All values below are estimates from a machine-learned model of what the named method would give, not calculations or measurements. Some random noise has been added.

ML-estimated r2SCAN+rVV10 predicts the relaxed work of separation (impurity left on the energetically preferred surface) for Ag(001) on polar orthorhombic hafnia-type ZrO2(100) with S at 1.08 monolayer coverage where the two meet (remark: this method failed a lab check: a work of adhesion's change between two substrates) to be 0.39 J/m2.
With the ML-estimated HSE06 functional, the binding energy (separated minus paired, all defects neutral) for the defect formed when the N vacancy captures the Ni_i defect in cubic BN works out to 8.5 eV.
If you need the relaxed work of separation (cost per unit area of detaching the film, with the impurity on the more favourable face) for the RuAl(110)/W2C(111) (ζ-Fe2N structure) stack with 1.0e15 H atoms per square centimetre between the layers (remark: this method has passed no lab check, and failed one on pairs that react), ML-estimated r2SCAN+rVV10 gives 2.54 J/m2.
Result for the Nb(110)/rock salt-type LiF(110) stack with P impurities at 6.0e14 cm⁻² between the layers (remark: not checked against measurements), ML-estimated r2SCAN level, film-substrate work of separation (including relaxation, with the impurity remaining on the surface where it is more stable): about 0.06 J/m².
The bulk-to-interface segregation energy for a single C interstitial where Lu meets Si(111) (remark: an idealized interface), according to ML-estimated r2SCAN, is -3.48 eV.
Here the defect binding energy (pair and separate parts all uncharged, positive means bound) for the nearest-neighbour pair of the Si_La substitutional defect and one N atom in an interstitial position in hexagonal La2O3 is given by ML-estimated HSE06 as 3.53 eV.
When the first-neighbour pair formed by an extra Nb atom between lattice sites and the Ca_Si substitutional defect in Si is treated with ML-estimated HSE06, the pair binding energy (neutral charge states, negative if unbound) is 2.9 eV.
Estimated neutral-state binding energy for the nearest-neighbour pair of a single Ta atom replacing W and Ru substituting for W in bulk 2H-WS2 (ML-estimated HSE06): about 0.47 eV.
Based on ML-estimated r2SCAN+rVV10, the relaxed separation work for Ru(0001) bonded to MgO(110) (rock salt structure) with 7.2e14 O atoms per square centimetre in between (remark: this method failed a lab check: a work of adhesion's change between two substrates) is estimated at 1.2 J/m2.
The predicted segregation energy (final minus initial energy as the dopant leaves the semiconductor interior for the best interface site) for an extra Ru atom between lattice sites at the junction of W and Si(110) (remark: an idealized interface), using ML-estimated r2SCAN, is -1.9 eV.
Applied to CaGe on SiGe(001) with Zn on the Si sublattice at the interface (remark: an idealized interface), ML-estimated r2SCAN gives the segregation energy (final minus initial energy as the dopant leaves the semiconductor interior for the best interface site) as -1.14 eV.
If ML-estimated HSE06 is used for the V_Ge defect and the S_O substitutional defect side by side in rutile GeO2, the resulting binding energy (separated minus paired, all defects neutral) is 6.9 eV.
